Machine-learning estimates, not calculations

SiC (P63mc), Lu hopping via vacancies, 4H, on Si's site, paired with a vacancy of Si, charge +3
functional: ML-predicted r2SCAN
migration enthalpy: 5.05 eV